gallium arsenate (0001) (P3_121) contacted by PdGa(100) (P2_13), lattice match 3 by ML-r²SCAN+rVV10 with HSE06 band edges (remark: this method failed a lab check) => Schottky barrier to the conduction band 1.18 eV